Au7Pd5 (C2/m, No. 12) / ML-r2SCAN / lowest plasmon excitation energy: 24 eV
Ge6HfNb3Ni4 (P-62c, No. 190) / ML-r2SCAN / lowest plasmon excitation energy: 20 eV
Au4Si4Sr3 (Immm, No. 71) / ML-r2SCAN / lowest plasmon excitation energy: 13 eV
LaMnP2 (R-3m, No. 166) / ML-r2SCAN / lowest plasmon excitation energy: 15 eV
Ca4Ge2C (I4/mmm) / ML-r2SCAN+rVV10 / lowest plasmon excitation energy: 8 eV
Al3BaSi (I4mm, No. 107) / ML-r2SCAN / lowest plasmon excitation energy: 13 eV
La2RhTe (Amm2, No. 38) / ML-r2SCAN / lowest plasmon excitation energy: 12 eV
La4N3 (R-3m, No. 166) / ML-r2SCAN+rVV10 / lowest plasmon excitation energy: 10 eV